Surrogate-model predictions for possibly hypothetical materials (not first-principles results):

Calculations on Co$_2$ZnGe$_2$ (Pmmn, no. 59) with ML-DFT-r2SCAN yield a plasma frequency of 3.8 eV. With ML-DFT-r2SCAN, we obtain for FeScGaAlN$_4$ (P2$_1$, no. 4) an isotope-pure κ$_{ph}$ at T = 300 K, averaged over directions (BTE, r2SCAN) of 48 W/mK. Calculations on zirconium ditelluride (0001) [P-3m1]/bismuth trifluoride (010) [Pnma], fit 2 with ML-r2SCAN+rVV10 with HSE06 band edges (remark: this method failed a lab check) yield a Schottky barrier height for electrons of 1.5 eV. Calculations on tetragonal Y2CoRhB2P2 (P-4m2) with ML-DFT-r2SCAN yield a K$_0$ of 155 GPa. Calculations on HfAl$_6$Au$_5$(100) (Cmmm, no. 65) with ML-RPBE yield a WF of 4.4 eV. Calculations on interstitial Sr (Sr$_\text{i}$) diffusion in SrSiWO$_6$ (P-31c, no. 163) (ion charge: 2, path: the easiest) with ML-HSE06 on a learned potential's paths yield an activation energy for migration of 1.0 eV. With ML-r2SCAN+U, we obtain for NiWSiO$_6$ (P3, no. 143) (remark: without LO-TO splitting) a highest-frequency Γ mode without LO–TO splitting of 928 cm⁻¹. Calculations on La(OH)$_2$Cl (P2$_1$/m, no. 11) with ML-r2SCAN+rVV10 yield an effective hole mass of 1.9 m0. With ML-r2SCAN with HSE06's shift, we obtain for melt-quenched amorphous La$_{0.54}$Hf$_{0.21}$Si$_{0.14}$Te$_{0.11}$O$_{1.73}$ (remark: a learned potential made the glass; this method failed a lab check) an estimated optical gap E$_{opt}$ from Tauc extrapolation of 4.5 eV. With ML-r2SCAN+rVV10 with HSE06 band edges, we obtain for the silver (111)–1L-WSe$_2$ interface (remark: this method failed a lab check) a Schottky barrier height for electrons of 0.5 eV. Calculations on Ba3Zr2Sc4Pt6 (Cm) with ML-DFT-r2SCAN yield an estimated band gap E$_g$ of 0.0 eV. With ML-r2SCAN+rVV10, we obtain for Mg$_2$In$_2$Se$_5$ (P-3m1, no. 164) (T = 300 K) a monoisotopic lattice thermal conductivity of 3 W/mK. With ML-r2SCAN+rVV10, we obtain for KInSe$_2$(001) (Pbca, no. 61) an IP of 5.3 eV. With ML-DFT-r2SCAN, we obtain for TaAs (I4$_1$md, no. 109) a plasma frequency of 1.7 eV. With ML-r2SCAN on a learned potential's paths, we obtain for interstitial F (F$_\text{i}$) diffusion in LiCdInF$_6$ (P4$_2$nm, no. 102) (ion charge: -1, path: the easiest) an activation energy for migration of 0.3 eV. Calculations on Se dissolved in Mo at 700 K with ML-DFT-r2SCAN yield a free energy of grain boundary segregation of -1.4 eV. Calculations on RbRh$_2$HgSn$_5$ (I4/mcm, no. 140) with ML-DFT-r2SCAN yield an E$_f$ of -0.3 eV per atom. With ML-r2SCAN+rVV10, we obtain for a film of dysprosium dihydride (111) [Fm-3m] on lithium zinc phosphide (110) [F-43m] (remark: this method failed a lab check) a work of separation per unit area of 1.2 J/m². Calculations on HfZr$_{10}$SnTe$_{18}$Pd$_3$ (P-62m, no. 189) with ML-DFT-r2SCAN yield a plasma frequency of 1.8 eV. With ML-DFT-r2SCAN, we obtain for CaLa$_6$Eu$_2$ZnFe$_9$ (Cmcm, no. 63) (remark: without LO-TO splitting) a highest-frequency Γ mode without LO–TO splitting of 251 cm⁻¹. Calculations on Pd$_2$ScO$_4$(105) (I4$_1$/a, no. 88) with ML-DFT-r2SCAN yield an E$_{surf}$ of 1.5 J/m². Calculations on Cmcm LaRh(010) on Pnnm PtO2(110) with ML-r2SCAN+rVV10 with HSE06 band edges (remark: this method failed a lab check) yield a Schottky barrier height for electrons of 1.0 eV. With ML-r2SCAN+rVV10 with HSE06 band edges, we obtain for cesium (100) [Im-3m]/silver chloride (100) [Fm-3m] (remark: this method failed a lab check) a Schottky barrier height for electrons of 0.0 eV. With ML-r2SCAN+U and HSE06, we obtain for K$_2$Co(H$_2$As$_2$O$_7$)$_2$·2H$_2$O (P-1, no. 2) an electronic dielectric constant of 2.5.